Crystal  Symmetry  Method  Remark  Result
I-42d CuAlS2(101) on Pnma LaGaO3(001)  -  ML-r2SCAN+rVV10 with HSE06 band edges  -  valence-band offset (CuAlS2 minus LaGaO3) 2.8 eV
Ni(111) coating on Si2N2O(010) (sinoite type)  -  ML-r2SCAN+rVV10 with HSE06 band edges  -  n-type barrier height 4.3 eV
monoclinic Ba2Ti3Ru4O18  P21/c, #14  ML-HSE06 hybrid DFT  -  estimated VBM–CBM gap 1.8 eV
Ta2O5(100)/TlF3(010) junction  -  ML-r2SCAN+rVV10  this method failed a lab check  interface separation energy 1.2 J m-2